compound, space group, functional, electronic dielectric constant
Bi2GaAlO6, "P2_1/c, no. 14", ML-HSE, 5.75